{"formula": "orthorhombic Y3Zr4Si4 (yttrium zirconium silicide)", "sg": "Immm, #71", "xc": "ML-r²SCAN", "interband part of Im ε(ω) at a photon energy of 0.75 eV": 33.8}
{"formula": "monoclinic intermetallic Ca4Au2Al5", "sg": "P2/m, #10", "xc": "ML-r²SCAN", "interband part of Im ε(ω) at a photon energy of 0.75 eV": 49.9}